According to ML-r2SCAN, a neutral Sb vacancy in SbO(VO4) [P212121] (Sb-rich) has a defect formation energy of 10.36 eV.
According to ML-r2SCAN, Va_Nb× in RhNbO4 [Cmmm, #65] (in the niobium-rich limit) has a defect formation energy of 10.46 eV.
According to ML-r2SCAN, a neutral Y vacancy in YMn2SiP [Cmcm] (Y-rich) has a defect formation energy of 4.43 eV.
According to ML-r2SCAN+rVV10, Va_Ge× in Ge4S3Se [R3m, #160] (in the germanium-rich limit) has a defect formation energy of 0.13 eV.